compound & symmetry & case & theory & remark & result \\
\hline
bilayer HfTe & - & - & ML-r2SCAN+rVV10 & this method failed a lab check & work of adhesion (W$_{ad}$) 0.505 J m⁻² \\
orthorhombic SrBeSi$_{2}$N$_{4}$ & Pnma & at a temperature of 300 K & ML-r²SCAN & - & phonon thermal conductivity of the isotopically pure crystal 11.3 W/(m·K) \\